Estimates only: a machine-learned model predicted what each named method would give, and no value below is a calculation or measurement. Some random noise has been added.

The entry for the complex formed when interstitial Li joins the dopant-decorated vacancy Se3V in Ge (Fd-3m) records the ML-HSE06 capture energy (drop in energy on adding one neutral interstitial to the neutral cluster) as 1.75 eV.
The predicted pairwise binding energy for germanium with interstitial Mo sitting right next to one Mn atom in an interstitial position (remark: all defects neutral), using ML-HSE06, is 1.8 eV.
Our ML-r2SCAN estimate of the best-site segregation energy (interface minus semiconductor interior) for Au at an interstitial site where Co (hcp) meets Ge(110) (remark: an idealized interface) is -2.3 eV.
Turning to a single Cl interstitial at the buried interface of VGe2-covered Si(111) (remark: an idealized interface), the ML-r2SCAN segregation energy (best interface site versus semiconductor bulk, negative values favour pile-up) amounts to -4.4 eV.
ML-r2SCAN puts the best-site segregation energy (interface minus semiconductor interior) for one P atom in place of a host Ge atom at the LaZn5/Ge(001) interface (remark: an idealized interface) at -1.30 eV.
In ML-HSE06, the binding energy (neutral pair relative to its separate neutral parts, positive if bound) associated with the nearest-neighbour pair of one B atom in place of a host Ga atom and the O_i defect in InGaZnO4 is 1.14 eV.
ML-r2SCAN puts the work of separation (relaxed separated slabs minus the joined interface, per unit area, with the impurity on its preferred side) for the Pb(111)/berlinite-type AlPO4(10-12) interface after the addition of a sheet density of 8.1e14 B atoms per cm² (remark: not checked against measurements) at 0.3 J/m².
